BaGe/Si(110) contact, with O segregated at the interface
functional: ML-r²SCAN
interfacial energy γ: -0.94 J m-2